- Sn11H22Co2S4 [P3]: ML-r²SCAN+rVV10 electron effective mass mn* (density of states) 5.8 m0
- tetragonal TbSbO4 [#141]: ML-r2SCAN meta-GGA phonon free energy at 298 K 35 meV atom⁻¹
- TbIr6Sn6 [P6/mmm]: ML-r2SCAN meta-GGA ε″ (interband, 2 eV) 17.5
- ZnScGaO4 [Imma]: ML-r2SCAN meta-GGA phonon free energy at 1000 K -203 meV atom⁻¹
- D0a TaNi3(001)/tetragonal tantalum dioxide (100): ML-r²SCAN+rVV10 contact potential difference 0.38 eV
- tetragonal TiPd3La2Ge4 [#115]: ML-r2SCAN meta-GGA K/μ 2.75
- Ti2V2FeMo [C2/m]: ML-r2SCAN meta-GGA N(EF) 0.82 per eV per atom
- triclinic ordered K0.6Na0.4Ti2BiO6 [#2]: ML-r2SCAN meta-GGA phonon free energy at 200 K 48.9 meV atom⁻¹
- P63/mmc WSe2(0001) on P2/c InNbO4(010): ML-r²SCAN+rVV10 interface dipole Δ -0.34 eV
- GaSn6W [P63mc]: ML-r2SCAN meta-GGA E_coh per atom 3.55 eV atom⁻¹
- tetragonal Ba2SeF2 [#139], O replacing F: ML-HSE06 hybrid DFT (remark: further charges may be stable) acceptor level (0/-) below Ec 3.12 eV
- cubic K3SbTe4 [#217]: ML-r²SCAN+rVV10 theoretical density 4.12 g cm⁻³
- tetragonal Ra2SeF2 [#139]: ML-r2SCAN meta-GGA effective mass of holes in the a–b plane 1.28 m0
- P4/nmm ZrS(001) on Pnma Ca3AsN(100): ML-r²SCAN+rVV10 with HSE06 band edges (remark: this method failed a lab check) p-type barrier height 0.02 eV
- tetragonal Pd2Ni27V2Lu3 [#129]: ML-r2SCAN meta-GGA DOS spin polarization at EF -68 %
- trigonal Sr3P6O6N8 [#147]: ML-r2SCAN meta-GGA first moment of the normalized phonon density of states 537 cm⁻¹
- monoclinic ScNaB2O5 [#14]: ML-r2SCAN meta-GGA estimated ∂Eg/∂(ln V) -2.75 eV
- I4/mcm Zr2Si(101) on Im-3m W(110), fit 2: ML-r²SCAN+rVV10 contact potential difference -1.64 eV
- monoclinic ErHoYDyNa2O10 [#14]: ML-r2SCAN meta-GGA first moment of the normalized phonon density of states 323 cm⁻¹
- Ca4Hg4Bi3Au3 [I4/m]: ML-r²SCAN+rVV10 sound velocity vT (shear mode) 1.41 km/s
- triclinic CuZnF6 [#2]: ML-r²SCAN+U+rVV10 and HSE06 refr. index 2.05
- tetragonal Zn8Ti4Y [#127]: ML-r2SCAN meta-GGA spectral width of the indefinite-permittivity range 0.000 eV
- orthorhombic PtNiDy [#62]: ML-r2SCAN meta-GGA reflectance at the dip 50.9 %
- Th13O14Te12 [P-3m1]: ML-HSE06 hybrid DFT cell volume per atom 23.3 Å^3/atom
- monoclinic CuBiSr2O6 [#12]: ML-HSE06 hybrid DFT linear birefringence 0.456
- cubic RhTmSb [#216]: ML-r2SCAN meta-GGA highest zone-center longitudinal optical phonon frequency 182 cm⁻¹
- LaPtZn [Pnma]: ML-r2SCAN meta-GGA density of states at the Fermi level with spin-orbit coupling 0.588 per eV per atom
- monoclinic UGaBaO5 [#15]: ML-r²SCAN+U splitting between the top valence band and the next same-spin band 1.121 eV
- Zr5Sc16Ti15 [P4/mmm]: ML-r2SCAN meta-GGA N(EF) 1.04 per eV per atom
- monoclinic AgCu2Ca2 [#12]: ML-r2SCAN meta-GGA N(EF) 0.431 per eV per atom
- Ti4ZnC2Te [P-6m2]: ML-r2SCAN meta-GGA Debye temperature 507 K
- Ti3VC3 [Cmcm]: ML-r2SCAN meta-GGA figure of merit ρ0λ 22.8 ×10⁻¹⁶ Ω m²